Estimates only: a machine-learned model predicted what each named method would give, and no value below is a calculation or measurement. Some random noise has been added.

In the ML-hybrid DFT (HSE06) description of an Au atom occupying a Si lattice site next to the Co interstitial in ZrSiO4 (I41/amd), the E_bind (neutral pair from neutral constituents, positive means attraction) is about 5.87 eV.
System: O at an interstitial site paired with a Mn substitutional in diamond (carbon); functional: ML-hybrid DFT (HSE06); binding energy (positive if they attract) (between neutral defects): about 2.46 eV.
For the Ni–Sn complex (NiLa–SnAl) in rhombohedral LaAlO$_3$ (No. 167), we find the ML-hybrid DFT (HSE06) binding energy (positive if they attract) (between neutral defects) to be about 1.3 eV.
Here the binding energy (positive if they attract) (between neutral defects) for a Bi–Ag defect pair (Bi(O)–Agᵢ) in cubic Sc₂O₃ is given by ML-hybrid DFT (HSE06) as 3.32 eV.
The ML-hybrid DFT (HSE06) number for the binding energy (positive means attraction) for neutral pair from neutral constituents of C on O's site next to interstitial W in tetragonal SrTiO3 (I4/mcm) is about 4.60 eV.
The pair binding energy for neutral pair from neutral constituents (positive means attraction) for a $\mathrm{Si_{Sb}}$-$\mathrm{S_{Sb}}$ pair in zinc-blende gallium antimonide (F$\bar{4}$3m), according to ML-hybrid DFT (HSE06), is about 0.9 eV.
Q: What is the ML-hybrid DFT (HSE06) defect-defect binding energy for single-layer MoTe2 with an adsorbed boron atom sitting right next to an adsorbed boron atom (remark: all defects neutral)? A: 0.21 eV.
In the ML-hybrid DFT (HSE06) description of a complex of O-site As and Ce-site vanadium in fluorite ceric oxide, the association energy (> 0 is attractive) for neutral defects is 4.9 eV.
According to ML-hybrid DFT (HSE06), the E$_b$ (positive means attraction) for neutral defects for Ga on Cu's site next to interstitial Mo in Cu2O (Pn-3m) equals 1.8 eV.
The binding energy (positive if they attract) (between neutral defects) obtained with ML-hybrid DFT (HSE06) for a pair made of an interstitial Ag atom and an interstitial Cl atom in fluorite calcium difluoride is about 6.3 eV.
